None of the values below was calculated or measured; each is a machine-learned estimate of what the named method would yield. Some random noise has been added.

For a carbon–vacancy defect pair (C_i–V_Ga) in zinc-blende gallium antimonide, ML-HSE06 gives the binding energy (positive if they attract) (between neutral defects) as 2.2 eV.
Result for interstitial S at the Cr₃Ga/Si(001) interface (remark: an idealized interface), ML-r2SCAN level, dopant segregation energy: -3.0 eV.
Based on ML-HSE06, the pair binding energy (positive means attraction) for neutral defects for the Ti(i)–Cl(As) center in CuAu-type InGaAs2 (atomically ordered alloy) is estimated at 0.55 eV.
What does ML-HSE06 give for the E_bind (neutral pair from neutral constituents, energy cost of separating the pair) of Fe on Hf's site next to interstitial Ni in monoclinic HfO2 (P21/c)? 5.59 eV.
For the impurity-modified work of separation for In(101) deposited over 5.0e14 Cl atoms per square centimetre on C-terminated W₂C(110) (ζ-Fe2N structure) (remark: this method has passed no lab check, and failed one on pairs that react), the ML-r2SCAN+rVV10 value is 0.84 J m-2.
Our ML-r2SCAN estimate of the segregation energy (final minus initial energy as the dopant leaves the semiconductor interior for the best interface site) for the As_Ge substitutional defect at the VB/Ge(001) interface (remark: an idealized interface) is -1.23 eV.
Within the ML-r2SCAN approximation, the segregation energy (dopant energy at the best interface site minus that inside the semiconductor) for a single S atom replacing Ge in the interfacial region of NbSi₂/Ge(110) (remark: an idealized interface) takes the value -2.8 eV.
We consider lithium at an interstitial site complexed with a silicon-site vacancy in zircon (ZrSiO4), for which the ML-HSE06 pair binding energy (neutral defects, isolated defects minus complex) is 6.33 eV.
Result for the complex formed by interstitial Au and interstitial W in cubic Y<sub>2</sub>O<sub>3</sub> (#206), ML-HSE06 level, binding energy E<sub>b</sub> (neutral defects, isolated defects minus complex): 3.54 eV.
Method: ML-r2SCAN; property: segregation energy (minimum dopant energy over interface sites minus its energy within the semiconductor); structure: an extra Li atom between lattice sites where a-Al₀.₆Ti₀.₄O₁.₇ meets Si(001) (remark: an idealized interface; a learned potential made the glass); value: -2.7 eV.
The relaxed work of adhesion obtained with ML-r2SCAN for an overlayer of V(110) on Hf-terminated SrHfO₃(101) (orthorhombic perovskite structure) with an amount of N equivalent to 0.33 ML at the buried interface (remark: not checked against measurements) is about 1.2 J m-2.
The entry for Se at a site normally held by Si at the a-Sc₀.₆La₀.₄O₁.₅/Si(001) interface (remark: an idealized interface; a learned potential made the glass) records the ML-r2SCAN interface segregation energy (referenced to the dopant inside the semiconductor, negative if the best interface site attracts it) as -1.1 eV.
In the case of Ir(001) deposited over a sheet density of 1.2e15 C atoms per cm² on ZnO(101̄0) (wurtzite structure) (remark: not checked against measurements), the relaxed separation work (lower of the values for leaving the impurity on the film or on the substrate) from ML-r2SCAN is about 1.0 J m-2.
The ML-r2SCAN segregation energy (dopant energy at the best interface site minus that inside the semiconductor) for In occupying one Ge site at the junction of LaSi₂ (ThSi2 type) and Ge(001) (remark: an idealized interface) is -0.75 eV.
The value we adopt for the ML-HSE06 E_bind (isolated defects minus complex) for neutral pair from neutral constituents of a pair made of a hydrogen-on-nitrogen substitution and vanadium at an interstitial site in AlN is about 2.89 eV.
For the association energy (neutral pair from neutral constituents, energy released on pairing) for Co on a lattice site adjacent to Ag at an interstitial site (Co(Ge)–Ag(i)) in diamond-cubic Ge (Fd-3m, #227), the ML-HSE06 value is 1.7 eV.
The ML-r2SCAN number for the dopant segregation energy of Ga occupying one Ge site at the Ge(001) face beneath a layer of LaZn₅ (remark: an idealized interface) is -0.67 eV.
